Approximate values from a learned model for possibly hypothetical materials:

ML-DFT-r2SCAN gives AgCrPbS3 (space group Cmcm, #63) an electron effective mass of 1.27 electron masses.
ML-DFT-r2SCAN predicts that the (130) face of LaGeH (space group Cmcm, #63) has a surface energy of 0.86 J/m².
ML-DFT-r2SCAN gives HfTiCSb (space group P63mc, #186) an estimated band gap of 0.00 eV.
ML-DFT-HSE06 predicts that the (0001) face of molybdenum sulfide selenide (space group P-3m1, #164) (from the bulk band edges) has an ionization energy of 5.46 eV.
ML-DFT (LDA) predicts that the (0001) face of HfCdB (space group P-3m1, #164) has a surface energy of 1.02 J/m².
ML-DFT-r2SCAN predicts that the (21-32) face of Hf5In3 (space group P63/mcm, #193) has a surface energy of 1.70 J/m².
ML-r2SCAN+rVV10 with HSE06 band edges predicts that the Os(0001)–GeSe monolayer interface (remark: this method failed a lab check) has an electron barrier of 0.86 eV.
ML-DFT-r2SCAN gives Hf4ZrSc2C2N4 (space group R3m, #160) a phonon-limited resistivity at 300 K of 19.0 μΩ cm.
ML-r2SCAN+rVV10 gives R-3m RbDyS2(10-14) on R-3m Ca2Pt3O8(0001) (remark: this method failed a lab check) a work of separation of 0.82 J/m².
ML-r2SCAN+rVV10 with HSE06 band edges gives the IrO2(110)–MoSe2 monolayer interface (remark: this method failed a lab check) an electron barrier of 1.53 eV.
ML-DFT-r2SCAN gives Cd24HgZn7O32 (space group P-42m) an electronic permittivity by r2SCAN of 5.89.
ML-r2SCAN+rVV10 with HSE06 band edges gives KF(100) contacted by TaAs(001), fit 2 (remark: this method failed a lab check) an electron barrier of 0.88 eV.
ML-r2SCAN+U predicts that LiMgF3 (space group P21/m) has a hole mass of 7.0 m_e.
ML-DFT-r2SCAN gives the (10-10) face of BaIrCl6 (space group R-3, #148) (from the bulk band edges) an ionization energy of 6.74 eV.
ML-r2SCAN+D3 predicts that a-Ga5Ge20Te75 (remark: a learned potential made the glass) has a formation energy of 0.03 eV/atom.
ML-HSE06 with spin–orbit coupling predicts that In0.375Ga0.625As/AlAs0.5Sb0.5, (110) orientation, at the in-plane lattice constant of InP (remark: this method failed a lab check) has an electron barrier from the first layer into the second of 0.87 eV.
ML-r2SCAN+rVV10 predicts that the Cu(111)–ZrS2 monolayer interface has a unrelaxed work of separation of 1.16 J/m².
ML-DFT-r2SCAN predicts that a HfCo2/Ge(001) stack has an interface energy of 0.80 J/m².
ML-HSE06 with spin–orbit coupling predicts that In0.1875Al0.125Ga0.6875P/In0.4375Ga0.5625As on GaP(001) (remark: this method failed a lab check) has a hole barrier from the first layer into the second of -0.85 eV.
ML-DFT-r2SCAN gives Cd2ZnPuO6 (space group R3) a mean lattice thermal conductivity with one isotope of each element at 300 K by the Boltzmann equation in r2SCAN of 2.49 W/(m K).
ML-DFT-r2SCAN gives crystalline Ag3Ni on amorphous ZrO2 with 7 O/nm² between them (remark: a learned potential made the glass; this method failed a lab check) an effective work function of 5.79 eV.
ML-r2SCAN+rVV10 with HSE06 band edges predicts that As at the S position (AsS) in Sr6Hg3Te4Se2S3 (space group P-1, #2) (remark: further charges may be stable) has a transition level above valence band (0/-1) of 0.56 eV.
ML-DFT-HSE06 gives the (021) face of cadmium metasilicate (space group Pmma, #51) (from the bulk band edges) an ionization energy of 8.29 eV.
ML-DFT-r2SCAN gives MnAu3Sn4 (space group P3m1) a shear modulus of 21.4 GPa.